Rb2Ag3In (space group Pmma)
functional: ML-DFT-r2SCAN
G: 12.0 GPa

YMg3Zn (space group P63/mmc)
functional: ML-DFT-r2SCAN
predicted bandgap: 0.00 eV

Y6Cu5Bi6Pt4 (space group R-3)
functional: ML-DFT-r2SCAN
ΔH$_f$: -0.76 eV/atom

Ga$_2$O$_3$(0001) (R$\bar{3}$c) grown on CsS(011) (Immm)
functional: ML-r²SCAN+rVV10 with HSE06 band edges
valence-band edge of Ga$_2$O$_3$ above that of CsS: -2.53 eV

Fm-3m Rb2S(111) on Imma Zn2SnO4(101) [spinel (111)]
functional: ML-r²SCAN+rVV10
remark: this method failed a lab check
interfacial work of separation: 1.30 J m-2

amorphous Se oxynitride with 20% N
functional: an ML model of a learned potential
volumetric mass density: 3.78 g/cc

In0.75Al0.25As/InAs0.8125P0.1875 on GaSb(001)
functional: ML-HSE06 + SOC
remark: this method failed a lab check
conduction-band edge of InAs$_{0.8125}$P$_{0.1875}$ above that of In$_{0.75}$Al$_{0.25}$As: -0.23 eV

AgMn$_2$InS$_4$ (space group I$\bar{4}$2m, no. 121), neutral indium vacancy defect, In-rich conditions
functional: ML-r²SCAN+rVV10
E$_f$: 4.62 eV

HoAl$_3$C$_3$ (space group P6$_3$/mmc, no. 194), nitrogen replacing carbon
functional: ML-r²SCAN with HSE06 band edges
remark: further charges may be stable; 4f levels left out
(−/0) thermodynamic transition level above the valence band edge: 0.94 eV

Sc$_4$PtRu$_3$ (space group P4/mmm, no. 123)
functional: ML-DFT-r2SCAN
G: 69 GPa

amorphous Si–Se–S (18 at.% Si, 55 at.% Se and 27 at.% S)
functional: ML-r²SCAN+D3
remark: a learned potential made the glass
ΔE$_{form}$: -0.22 eV/atom

Ag$_2$ScAl (space group Fm$\bar{3}$m, no. 225), neutral silver vacancy defect, Ag-rich conditions
functional: ML-DFT-r2SCAN
E$_f$: 0.58 eV